Estimates, from a fitted model

Columns: ML-estimated band gap [eV]; ML-estimated thermal conductivity k [W/(m K)]
LiScSe2 | 2.2 2.61
Dy(NaTe)3 | 2.0 1.04
Al0.3128B0.0272Ga1.52In0.14O3 | 4.9 4.62
Ca3Ta2Se9 | 1.2 0.89
CeSeF | 2.1 2.47
NdYO3 | 5.4 2.53
K4PbS4 | 2.1 0.87
Rb2P2PdSe6 | 1.7 0.81
CrSe2 [Pa-3] | 0.60 5.1
LiMg2BCl2O3 | 7.4 3.35
OPPt | 1.4 9.6
Ir0.67S1.9O0.1 | 1.4 7.9
NdTlO2 | 2.6 1.62
Sr2.98Eu0.02Al2O6 | 5.5 2.91
Mn0.85Zn0.15H0.32O2.16 | 1.6 3.12
B3W(BrS2)3 | 2.0 2.29
Cd12Zr17(B4O29)2 | 4.5 2.20
monoclinic Nd2P3N7 [C2/c, no. 15] | 3.9 6.4
GeTe3As2 | 0.59 0.94
Yb0.97Y0.03NbO4 | 4.8 3.29
BiTa0.2Nb0.8O4 | 3.0 1.13
Pb2TaTe4 | 0.35 0.72
BaTl3AgO6 | 1.6 1.48
Cs4Ge3O6S17 | 3.1 0.99